{"formula": "BaPt2Rh3", "sg": "P6/mmm", "case": "neutral missing Pt atom, under platinum-rich conditions", "xc": "ML-r2SCAN", "energy of formation [eV]": 1.3}
{"formula": "NaLaFeWO6", "sg": "P21", "case": "neutral missing Fe atom, under iron-rich conditions", "xc": "ML-r2SCAN+U", "energy of formation [eV]": 1.7}
{"formula": "germanium(II) sulfide (GeS)", "sg": "Pnma", "case": "neutral missing S atom, under sulfur-rich conditions", "xc": "ML-r2SCAN+rVV10", "energy of formation [eV]": 2.5}
{"formula": "ZnCrTiSe3S", "sg": "Cm", "case": "neutral missing Zn atom, under zinc-rich conditions", "xc": "ML-r2SCAN+rVV10", "energy of formation [eV]": 1.3}